Compound  Symmetry  Method  Clamped-ion dielectric permittivity ε(∞)
CH6N8O5  P312  ML-DFT-HSE06  2.60